Estimates, from a fitted model

For each compound: ML-estimated bulk modulus [GPa]; ML-estimated Debye θ [K]; ML-estimated thermal conductivity [W/(m K)]; ML-estimated volume per atom [Å³]
Pnma Hg0.99Ni0.01O = 45.4, 145, 2.60, 16.0
Ba2GeO4 = 74, 315, 2.17, 17.0
Cd1 Cu2 In1 = 90, 227, 88, 16.1
Bi₉.₃Sb₀.₇Te₃ = 40.8, 141, 0.63, 34
Br3 Fe1 O9 = 33.0, 266, 2.47, 14.8
In₀.₅₃₉Nb₂.₇₆Ta₀.₂₄Te₄ = 74, 208, 1.49, 25
Bi2 Ni1 O4 = 66, 252, 2.00, 14.7
Co21Al6Sb2 = 164, 363, 13.0, 12.1
Ge136 Li24 = 62, 323, 14.2, 20
NbNO₀.₇S₀.₃ = 236, 520, 6.2, 11.9
Ca1 Mn2 O3 = 125, 528, 4.84, 12.0
Eu1 Pd3 Se6 = 68, 198, 1.55, 21
Fe3 H1 = 139, 456, 22.8, 9.5
Cs2 Sb2 Zn1 = 17.0, 138, 0.73, 40
Cd1 S6 W1 Zr1 = 40.2, 225, 2.63, 22
Na2 Ti29 = 96, 391, 13.4, 18.0
CoNaS2 = 65, 374, 4.64, 17.3
SrSe₂H₈C₆O₁₀ = 21.3, 282, 1.55, 11.1
B1 Ga1 W1 = 249, 468, 25.2, 11.9
As1 Bi1 S1 = 48.8, 198, 1.01, 25
B12 Re1 (Fm3̄m, cubic) = 259, 930, 36.0, 7.3
Ba2SO4 = 54, 287, 1.69, 17.5
Au16 Be33 Y4 = 139, 391, 24.3, 12.3
Mn₀.₁₅Fe₀.₈₅ = 139, 443, 34.5, 12.1